Surrogate-model predictions

| Compound | Symmetry | System | Method | Result |
|---|---|---|---|---|
| HfO2 | Pca21 | S on O's site next to W on Hf's site | estimated HSE06 | binding energy (positive if they attract) (Fermi level at the conduction band's bottom) 0.81 eV |
| wurtzite GaN | P63mc | interstitial N next to interstitial Ni | ML-estimated HSE06 | binding energy (positive if they attract) (N_i(+1) + Ni_i(+2) → N_i–Ni_i(+3)) -0.9 eV |